ML-r2SCAN meta-GGA predicts that YB (space group P6_3/mmc) (remark: without LO-TO splitting) has an ω_max(Γ) of 890 cm-1.
ML-r2SCAN+rVV10 gives BaLaSiGeTe5 (space group Pnma) (remark: without LO-TO splitting) an ω_max(Γ) of 366 cm-1.